Rough figures, taken from calculations and perturbed at random.

Turning to Sn in a void of the film (site 1, with 4 Ti and 5 Si as neighbours) at a contact of amorphous Ti0.50Si0.50 on Si, sample 23, the approximate r2SCAN (VASP, relaxed, k points: 4, spin orbit: False) energy change on segregation from the bulk amounts to about -0.39 eV.
Density functional theory with approximate HSE06 + spin-orbit coupling puts the ΔEc (In₀.₈₁₂₅Ga₀.₁₈₇₅As relative to InAs₀.₇₅P₀.₂₅) for the InAs₀.₇₅P₀.₂₅–In₀.₈₁₂₅Ga₀.₁₈₇₅As heterointerface, strained to InAs₀.₅P₀.₅ (001) at -0.08 eV.
Density functional theory with approximate r2SCAN+rVV10 puts the ideal work of separation for the Si (111)/YF₃ (101) interface at about 1.64 J/m².
The approximate HSE06 prediction for the complex binding energy (positive if bound) for (C_N–Si_N)× from C_N′ + Si_N• of C on N's site next to Si on N's site in β-Si3N4 (P63/m) is about 2.57 eV.
Question: For C incorporated on the As sublattice paired with In incorporated on the Ga sublattice in GaAs (gallium arsenide), what is the complex binding energy (positive if bound) for (C_As–In_Ga)′ from C_As′ + In_Ga× in approximate r2SCAN? Answer: -0.01 eV.
Evaluating the E(+/0) - E_VBM for Ta incorporated on the Hf sublattice paired with Y incorporated on the Hf sublattice in monoclinic HfO₂ (P2₁/c) with approximate PBE0 gives 0.8 eV.
Going by approximate r2SCAN+rVV10 with HSE06 band edges, the ΔEv (InSe relative to HfSeS) for monolayer HfSeS stacked on monolayer InSe (remark: this method failed a lab check: barrier for holes) should be -0.32 eV.
Note that the approximate r2SCAN+rVV10 ideal work of separation for the PrPt₂ (100)/Ba₂OTe (001) interface (remark: this method failed a lab check: work of separation) is 0.4 J/m².
[approximate r2SCAN] The E(-/2-) - E_VBM for C incorporated on the O sublattice paired with F incorporated on the O sublattice in ordered Hf₀.₅Zr₀.₅O₂ (Pc, modeled as an ordered alloy) is about 4.4 eV.
The approximate HSE06 data give the migration energy for two-dimensional diffusion in the (0 0 1) plane for interstitial Fe diffusion in GaN (gallium nitride) (q = +2, unpaired electrons: 4) as about 0.75 eV.
Entry for Ti incorporated on the In sublattice paired with an In vacancy in bixbyite In₂O₃ (Ia-3) (remark: the host may rearrange around Ti_In–v_In(+2); the host may rearrange around Ti_In–v_In(+1)): approximate PBE0 E(2+/+) - E_VBM = 1.1 eV.
Approximate r2SCAN ΔE_seg (InP bulk → interface) for Sb in place of As or P at the interface of In0.5Al0.5As on InP(001) (1.43×10¹⁴ per cm²): 0.03 eV.
